Calculated results with some random noise added

| Compound | Symmetry | System | Functional | Remark | Result |
|---|---|---|---|---|---|
| crystalline InGaZnO4, with Ga and Zn ordered in rows | - | vacancy on the Zn sublattice adjacent to a single N atom replacing O | approximate HSE06 | the host may rearrange around N_O–v_Zn(+1); N_O–v_Zn can rearrange into a lower defect | transition level below conduction band (+1/-2) 0.59 eV |
| wurtzite AlN | P63mc | S_N-V_Al pair | approximate HSE06 | S_N–v_Al can rearrange into a lower defect | distance of the +1/0 level below the conduction band 4.1 eV |
| baddeleyite-type HfO2 | - | Ta_Hf substitutional defect directly beside C at a site normally held by O | approximate HSE06 | - | charge transition level (-1/-2) below the conduction band minimum 0.32 eV |